{"formula": "amorphous Nb2Ca2O7 on GaN", "xc": "ML-r²SCAN with hybrid band edges", "remark": "a learned potential made the glass; this method failed a lab check", "electron barrier [eV]": 1.38}
{"formula": "amorphous P0.5Zr0.5O1.37N0.59/4H-SiC interface", "xc": "ML-r²SCAN with hybrid band edges", "remark": "a learned potential made the glass; this method failed a lab check", "electron barrier [eV]": 1.15}
{"formula": "amorphous ZrO2/3C-SiC interface", "xc": "ML-r²SCAN with hybrid band edges", "remark": "a learned potential made the glass; this method failed a lab check", "electron barrier [eV]": 1.90}
{"formula": "amorphous Tm0.6Y0.4O1.5/GaN interface", "xc": "ML-r²SCAN with hybrid band edges", "remark": "a learned potential made the glass; this method failed a lab check; 4f levels left out", "electron barrier [eV]": 1.36}